Approximate values from a learned model for known or invented materials (not first-principles results):

compound  symmetry  theory  static dielectric constant
corundum-type Cr<sub>2</sub>O<sub>3</sub>  -  ML-PBEsol  12
NiMnF<sub>6</sub>  R-3, no. 148  ML-r2SCAN+U and HSE06  5.4
Zn<sub>2</sub>ScWO<sub>6</sub>  P1, no. 1  ML-r2SCAN+U and HSE06  29
Mg<sub>4</sub>AuTi<sub>5</sub>O<sub>16</sub>  P1, no. 1  ML-r2SCANh  22
KFeI3  Pnma  ML-r2SCAN+U and HSE06  8
Sr<sub>3</sub>Mg<sub>2</sub>Ga<sub>2</sub>AgP<sub>4</sub>N  Cm, no. 8  ML-r2SCAN  18
Ca8ZrTi7Te8O48  P312  ML-r2SCAN  14
Be3SeO2  Cmc21  ML-r2SCAN  8
C11H15NO2  P21  ML-r2SCAN  3.7
CuZnPO4·H2O  Pc  ML-r2SCAN+U and HSE06  6.4
ZnBeO<sub>2</sub>  P4<sub>1</sub>2<sub>1</sub>2, no. 92  ML-r2SCAN  8
La<sub>3</sub>Mg<sub>3</sub>ScZn<sub>3</sub>S<sub>12</sub>  Fmm2, no. 42  ML-r2SCAN and HSE06  16